# Estimates from a network trained on simulations for materials that may not exist (not first-principles results)

Within ML-r2SCAN+rVV10 with HSE06 band edges, a gallium substitutional on boron in tetragonal Mg14CuBS16 (I-42m) (under the most favorable growth conditions for the defect) (remark: further charges may be stable) is found to have a formation energy for EF in the middle of the band gap of -0.03 eV.
Within ML-r2SCAN+rVV10, Mo(110)/GeSe monolayer is found to have an unrelaxed work of separation W_sep of 4.15 J m⁻².
Within ML-DFT-PBEsol, the hexagonal Ir2Mg5(10-10) surface (P63/mmc) is found to have a vacuum work function of 3.62 eV.
Within ML-DFT-r2SCAN, rhombohedral Co7Sr3B2 (R-3m) is found to have an intraband plasma frequency of 1.58 eV.
Within an ML model of a learned potential, glassy La-Sc-Ti-Si-O (cation ratio La:Sc:Ti:Si = 45:31:16:8) is found to have a density of 4.99 g/cc.
NiLu2O4 (Fd-3m) was studied in ML-DFT-r2SCAN, where its isotope-pure κph at room temperature, averaged over directions (BTE, r2SCAN) equals 11.6 W/(m K).
Within ML-r2SCAN+rVV10, Pm-3m CuAu3(110) on C2/m CuNbO3(021) (remark: this method failed a lab check) is found to have a work of separation per unit area of 1.13 J m⁻².
Within ML-r2SCAN+U, monoclinic Ga4ScYO9 (C2/c) (remark: without LO-TO splitting) is found to have a maximum zone-center phonon frequency (no LO-TO splitting) of 777 cm-1.